Machine-learning estimates for real and hypothetical materials (not calculations):

With ML-r²SCAN+rVV10, we obtain for RuSn6As2 [Cm] a reflectivity at 633 nm of 51.3 %.